Surrogate-model predictions

compound & system & theory & result \\
\hline
monoclinic HfO2 & interstitial N paired with a single Y atom replacing Hf at nearest-neighbour distance & ML-predicted HSE06 & binding energy with pair and constituents neutral 2.6 eV \\
monoclinic ZrO2 & zirconium vacancy beside a Ga_Zr substitution & estimated HSE06 & complex binding energy, Ga_Zr(-1) + v_Zr(-2) → Ga_Zr–v_Zr(-3) 0.52 eV \\
α-quartz SiO2 & first-neighbour pair formed by one F atom in an interstitial position and the Ag-on-Si substitution & surrogate HSE06 & charge-neutral pair binding energy 1.71 eV \\
silicon & complex of Ag on the Si site and substitutional Au on the Si sublattice & ML-predicted HSE06 & Fermi-level-dependent binding energy at mid-gap 1.72 eV \\
hafnon (HfSiO4) & single La atom replacing Hf adjacent to one In atom in place of a host Hf atom & ML-HSE06 & association energy for In_Hf(0) + La_Hf(+1) → In_Hf–La_Hf(+1) 0.22 eV \\
θ-Al2O3 & Cu atom at an interstitial site next to interstitial Ni & ML-predicted HSE06 & equilibrium binding energy at mid-gap 0.04 eV \\
w-AlN & Zn atom occupying an Al site beside Si replacing an Al atom & ML-estimated HSE06 & binding energy (positive if they attract) (Si_Al(+1) + Zn_Al(-1) → Si_Al–Zn_Al(0)) 0.64 eV \\